Estimates from a network trained on simulations for materials that may not exist (not simulated directly):

ML-r2SCAN meta-GGA run on ScNi2Ga on ZnS(110) finished: interface energy = -0.47 J/m²
ML-r2SCAN meta-GGA run on YZn/β-Ga2O3 (100) finished: interface energy = -4.57 J/m²
ML-r2SCAN meta-GGA run on ScNi2 on ZnO(000-1) finished: interface energy = -3.16 J/m²
ML-r2SCAN meta-GGA run on TiAl3/GaP (100) finished: interface energy = 0.82 J/m²